Estimated by a model fitted to DFT

formula & method & remark & work of separation [J/m^2] \\
\hline
R-3 In6WO12(11-20) on R-3m TlBiS2(01-12) & estimated r2SCAN+rVV10 & - & 0.9 \\
rhombohedral Ba$_3$W$_2$O$_9$(11-20) with a cubic C(111) overlayer & estimated r2SCAN+rVV10 & - & 0.5 \\
cubic Mg$_2$Ge(110) with a rhombohedral LaCuO$_3$(10-14) overlayer & estimated r2SCAN+rVV10 & this method failed a lab check: work of separation & 2.6 \\
Pbam Y4C5(100) on I4/mcm SrS2(100) & estimated r2SCAN+rVV10 & this method failed a lab check: work of separation & 1.9 \\
cubic Ti$_2$C(110) with a tetragonal Sr$_2$Nb$_5$O$_9$(001) overlayer & estimated r2SCAN+rVV10 & - & 2.4 \\
hexagonal PbI$_2$(0001) [4H polytype] with a cubic AlAs(111)B overlayer & estimated r2SCAN+rVV10 & - & 0.3 \\
Al(001) bonded to fluorite-structured CoSi$_2$(111) & estimated r2SCAN+rVV10 & this method has passed no lab check, and failed one on pairs that react & 2.4 \\
tetragonal Cu$_2$CdSiTe$_4$(001) with a cubic SnF$_3$(100) overlayer & estimated r2SCAN+rVV10 & - & 0.4 \\
monoclinic Ga$_2$Se$_3$(010) with a hexagonal ZrTe(10-10) overlayer & estimated r2SCAN+rVV10 & this method failed a lab check: work of separation & 0.3 \\
cubic SrHg(111) with a hexagonal TiSe(10-10) overlayer & estimated r2SCAN+rVV10 & - & 1.2 \\
rhombohedral Sb$_2$Te$_3$(0001) with a cubic Nb$_3$Te(111) overlayer & estimated r2SCAN+rVV10 & this method failed a lab check: work of separation & 2.3 \\
P-62m TaN(10-10) on P-3m1 Nd2O2Se(0001) & estimated r2SCAN+rVV10 & this method failed a lab check: work of separation & 2.2 \\
cubic HgPo(110) with a cubic Co$_2$FeAl(110) overlayer & estimated r2SCAN+rVV10 & - & 2 \\
Cmce Ba5Sb4(100) on F-43m AlAs(100) & estimated r2SCAN+rVV10 & - & 1.2 \\
orthorhombic Sr$_3$As$_4$(010) with a cubic TmAu(110) overlayer & estimated r2SCAN+rVV10 & this method failed a lab check: work of separation & 1.4 \\
trigonal MgI$_2$(0001) with a cubic LaMg(111) overlayer & estimated r2SCAN+rVV10 & this method failed a lab check: work of separation & 0.4 \\